Neural-network predictions for possibly hypothetical materials (not calculations):

## rhodium gold antimonide RhAu3Sb2 (P2_1/c, #14)
ML-r²SCAN results
predicted electronic band gap: 0.00 eV